Values estimated by a neural network for known or invented materials (not simulated directly).

According to ML-r2SCAN with hybrid band edges, the Al0.7Nb0.3O1.8/InAlAs2 interface (remark: a learned potential made the glass; this method failed a lab check) has a CBO (barrier for electrons) of 1.08 eV. At the ML-r2SCAN with hybrid band edges level, the Al0.6Nd0.4O1.5/4H-SiC interface (remark: a learned potential made the glass; this method failed a lab check; 4f levels left out) shows a CBO (barrier for electrons) of 0.81 eV. At the ML-r2SCAN with hybrid band edges level, the Ta0.6Er0.4O2.1/4H-SiC interface (remark: a learned potential made the glass; this method failed a lab check; 4f levels left out) shows a CBO (barrier for electrons) of 0.32 eV. At the ML-r2SCAN with hybrid band edges level, the Y0.8Ta0.2O1.7/InP interface (remark: a learned potential made the glass; this method failed a lab check) shows a CBO (barrier for electrons) of 2.46 eV. According to ML-r2SCAN with hybrid band edges, the Al0.8Ge0.2O1.16N0.29/single-layer MoS2 interface (remark: a learned potential made the glass; this method failed a lab check) has a CBO (barrier for electrons) of 1.56 eV. At the ML-r2SCAN with hybrid band edges level, the Be0.9Sn0.1O1.1/GaN interface (remark: a learned potential made the glass; this method failed a lab check) shows a CBO (barrier for electrons) of 1.50 eV. According to ML-r2SCAN with hybrid band edges, the Al0.8In0.2O1.5/single-layer WSe2 interface (remark: a learned potential made the glass; this method failed a lab check) has a CBO (barrier for electrons) of 0.16 eV. At the ML-r2SCAN with hybrid band edges level, amorphous Sc0.7Zr0.3O1.65 on 4H-SiC (remark: a learned potential made the glass; this method failed a lab check) shows a CBO (barrier for electrons) of 0.48 eV. According to ML-r2SCAN with hybrid band edges, amorphous Ti1O1.71N0.19 on AlGaAs2 (remark: a learned potential made the glass; this method failed a lab check) has a CBO (barrier for electrons) of -0.27 eV. According to ML-r2SCAN with hybrid band edges, the Al0.6La0.4O1.5/InP interface (remark: a learned potential made the glass; this method failed a lab check) has a CBO (barrier for electrons) of 2.83 eV. According to ML-r2SCAN with hybrid band edges, the Y0.9Sc0.1O1.5/Si interface (remark: a learned potential made the glass; this method failed a lab check) has a CBO (barrier for electrons) of 1.64 eV. According to ML-r2SCAN with hybrid band edges, the Ga0.8Al0.2O1.5/4H-SiC interface (remark: a learned potential made the glass; this method failed a lab check) has a CBO (barrier for electrons) of -0.76 eV.